Surrogate-model predictions

Formula	Method	Remark	Result
R3̄m Bi₃Se₄(0001) on a C2/c BiVO₄(010) substrate	surrogate r2SCAN+rVV10	this method failed a lab check: work of separation	work of interfacial separation 0.32 J m⁻²
Pm3̄m BaSnO₃(110) on an I4̄2d CdSiAs₂(101) substrate	surrogate r2SCAN+rVV10	-	work of interfacial separation 0.73 J m⁻²
Pb(001)–SrF₂(111) interface	surrogate r2SCAN+rVV10	this method failed a lab check: a work of adhesion's change between two substrates	work of separation (WoS) 0.26 J m⁻²
I4/mcm Cr₅B₃(001) on an I4̄2d CaGeN₂(001) substrate	surrogate r2SCAN+rVV10	this method failed a lab check: work of separation	work of interfacial separation 3.85 J m⁻²
Pnma CsPbBr₃(010) on a P4/nmm PrOCl(001) substrate	surrogate r2SCAN+rVV10	-	work of interfacial separation 0.38 J m⁻²
P2₁/m ZrTe₃(101̄) on a P4/mmm NbIr(110) substrate	surrogate r2SCAN+rVV10	-	work of interfacial separation 2.56 J m⁻²
Pm3̄n Nb₃Sn(100) on a Pnma PbBi₂S₄(001) substrate	surrogate r2SCAN+rVV10	this method failed a lab check: work of separation	work of interfacial separation 2.33 J m⁻²
Fm3̄m Ni(100) on an I23 Bi₁₂GeO₂₀(110) substrate	surrogate r2SCAN+rVV10	this method failed a lab check: work of separation	work of interfacial separation 1.36 J m⁻²
Fm3̄m Ag(100) on a Pnma SrSnO₃(010) substrate	surrogate r2SCAN+rVV10	this method failed a lab check: work of separation	work of interfacial separation 1.3 J m⁻²
P-421c Pd4Se(001) on Pnma Pd3B(001)	surrogate r2SCAN+rVV10	-	work of interfacial separation 3.31 J m⁻²
Pm-3m TmIn3(111) on P3121 IrGe4(0001)	surrogate r2SCAN+rVV10	-	work of interfacial separation 2.3 J m⁻²
Cmcm ScSi(010) on I-42m Ag2BaGeS4(110)	surrogate r2SCAN+rVV10	this method failed a lab check: work of separation	work of interfacial separation 1.39 J m⁻²
P6̄2m TaN(101̄1) on a P4/nmm TmOI(001) substrate	surrogate r2SCAN+rVV10	this method failed a lab check: work of separation	work of interfacial separation 0.61 J m⁻²
Fm3̄m LuS(100) on a P3̄m1 La₂O₃(011̄1) substrate	surrogate r2SCAN+rVV10	this method failed a lab check: work of separation	work of interfacial separation 1.19 J m⁻²
P6/mmm TaB₂(101̄1) on a Fm3̄m ErSb(100) substrate	surrogate r2SCAN+rVV10	-	work of interfacial separation 1.73 J m⁻²
P6₃/mmc Ti₂AlC(0001) on a Fd3̄m YRh₂(100) substrate	surrogate r2SCAN+rVV10	-	work of interfacial separation 4.21 J m⁻²